Approximate values from a learned model

With ML-r²SCAN, we obtain for a-Si26.2Mg7.7Sr3O63.1 (remark: a learned potential made the glass) a formation energy of -3.0 eV/atom. Calculations on a Vac_O^0 center in AsO5Ta (#40) (O-rich) with ML-r²SCAN yield a formation energy of 2.0 eV. Calculations on a Bi(0001) coating on tugarinovite-structured MoO2(010) with ML-r2SCAN+rVV10 (remark: this method failed a lab check) yield a work of separation of 0.4 J/m². With ML-HSE, we obtain for Al3FeNb2O26Sb6 (#2) a predicted band gap of 3.6 eV.